Estimates for ideal, clean interfaces

surrogate r²SCAN+rVV10 gives P21/m Ir4Si5(001) on P212121 BaSiO3(001) (remark: this method failed a lab check: work of separation) a work of separation of 1.11 J/m².
surrogate r²SCAN+rVV10 gives the strontium molybdate (001)–CuAu(101) interface (remark: this method failed a lab check: a work of adhesion's change between two substrates) a work of separation of 0.55 J/m².
surrogate r²SCAN+rVV10 gives a copper(110) [Fm-3m]/platinum diarsenide (110) [Pa-3] stack (remark: this method failed a lab check: work of separation) a work of separation of 2.53 J/m².
surrogate r²SCAN+rVV10 predicts that a RbLuO2(0001) [R-3m]/RbDyO2(10-14) [R-3m] stack has a work of separation of 0.31 J/m².
surrogate r²SCAN+rVV10 predicts that a lead(111) [Fm-3m]/palladium diselenide (001) [Pbca] stack (remark: this method failed a lab check: work of separation) has a work of separation of 0.7 J/m².
surrogate r²SCAN+rVV10 gives a scandium monoselenide (100) [Fm-3m]/lithium orthotantalate (001) [C2/c] stack (remark: this method failed a lab check: work of separation) a work of separation of 0.77 J/m².
surrogate r²SCAN+rVV10 predicts that the niobium pentoxide (100)–cobalt aluminide (110) interface (remark: this method failed a lab check: a work of adhesion's change between two substrates) has a work of separation of 1.25 J/m².
surrogate r²SCAN+rVV10 gives Pm-3m TiRu(110) on Im-3m Cr(100) a work of separation of 3.61 J/m².
surrogate r²SCAN+rVV10 gives the baddeleyite-type hafnium oxide (001)–Cu3Au(111) interface (remark: this method failed a lab check: a work of adhesion's change between two substrates) a work of separation of 0.91 J/m².
surrogate r²SCAN+rVV10 gives a molybdenum disilicide (110) [I4/mmm]/Ru5Si3(110) [Pbam] stack a work of separation of 4.68 J/m².
surrogate r²SCAN+rVV10 gives a holmium monosulfide (100) [Fm-3m]/potassium oxide (111) [Fm-3m] stack (remark: this method failed a lab check: work of separation) a work of separation of 0.64 J/m².
surrogate r²SCAN+rVV10 predicts that a BaNb4O6(100) [P4/mmm]/dimolybdenum nitride (100) [I41/amd] stack has a work of separation of 4.39 J/m².
surrogate r²SCAN+rVV10 predicts that an YPt2(111) [Fd-3m]/molybdenum phosphide (0001) [P-6m2] stack has a work of separation of 4.2 J/m².
surrogate r²SCAN+rVV10 predicts that R-3m Sb(0001) on Pnma PtGe(001) has a work of separation of 0.77 J/m².
surrogate r²SCAN+rVV10 predicts that the thorium dioxide (110)–vanadium(110) interface (remark: this method failed a lab check: a work of adhesion's change between two substrates) has a work of separation of 1.69 J/m².
surrogate r²SCAN+rVV10 gives a NbAu2(10-10) [P6/mmm]/VIr3(111) [Pm-3m] stack a work of separation of 5.2 J/m².